Predictions of a model fitted to DFT for real and hypothetical materials.

Formula & Space group & System & Method & Remark & Result \\
\hline
BaO & Fm$\bar{3}$m & substitutional K on the Ba site, in the growth that favours it most & ML-r2SCAN with HSE06 band edges & further charges may be stable & defect formation energy E^f for a mid-gap Fermi level -0.7 eV \\
C$_{4}$H$_{3}$F$_{2}$NS & P2$_{1}$/c & - & ML-r2SCAN+rVV10 & - & CBM effective mass 4 m0 \\
Pt2GaSe6 & P-1 & - & ML-r2SCAN+rVV10 & - & ΔE$_{f}$ -0.4 eV atom⁻¹ \\
NiAl(110)–lithiophosphate-structured Li$_{3}$PO$_{4}$(010) interface & - & - & ML-r2SCAN+rVV10 with HSE06 band edges & - & Schottky barrier Φ$_{n}$ 4.2 eV \\